Predictions of a model fitted to DFT for real and hypothetical materials (not simulated directly):

* monolayer ZrS₃/Pt(110): ML-r2SCAN+rVV10 unrelaxed work of separation 2.3 J/m²
* KRbMg2Ge2O7 [P41212], neutral O vacancy, O-rich: ML-r2SCAN formation energy 3.8 eV
* AlSb(110) with a NiSi overlayer: ML-r2SCAN interface energy 1.1 J/m²
* Sc3InO [R3m]: ML-r2SCAN bulk modulus 96 GPa